{"compound": "TlSmMo2O8", "space_group": "No. 82", "system": "V_Tl[0] defect, Tl-rich", "method": "ML-r²SCAN", "defect formation enthalpy ΔH_f [eV]": 2.0}